face-centered cubic silver, isolated Ru solute atom; ML-DFT-r2SCAN; heat of solution from its element: 2.03 eV
Hf2MoZn2 (Cmmm); ML-DFT-r2SCAN; bulk modulus: 133 GPa
PaO(PO4) (C2/c, No. 15), (100) surface plane; ML-r²SCAN+D4; ionization energy: 7.97 eV
amorphous Ga11Ge13Te76; ML-r²SCAN with HSE06's shift (remark: a learned potential made the glass; this method failed a lab check); estimated Tauc gap: 0.63 eV
Cd2GeAs4(001) [Pnma] covered by Ag(110) [Fm-3m]; ML-r²SCAN+rVV10 with HSE06 band edges (remark: this method failed a lab check); electron barrier: 0.61 eV
La3YO6 (R-3), Zr on La's site, in the growth that favours it most; ML-r²SCAN with HSE06 band edges (remark: further charges may be stable); formation energy with Fermi level in mid gap: -0.76 eV
Fe7Co7As4P4 (C2/m, No. 12); ML-DFT-r2SCAN; plasma frequency: 2.00 eV
Sr3Ca3Cr2Ag3Pd13 (P2/m); ML-DFT-HSE06; estimated band gap: 0.00 eV
sodium hydride (Fm-3m, No. 225), vacancy on the hydrogen sublattice; ML-DFT-HSE06 (remark: further charges may be stable); transition level above valence band (+1/0): 3.09 eV
LiAg2PS4 (Pmn2_1, No. 31), (010) surface plane; ML-DFT-r2SCAN; surface energy: 0.19 J/m2
PdSn3/AlGaAs2(110) contact; ML-DFT-r2SCAN; interface energy: 0.69 J/m²
TiNb4N14 (Cmmm, No. 65), (110) surface plane; ML-DFT-r2SCAN; adsorption energy of H by r2SCAN: -0.34 eV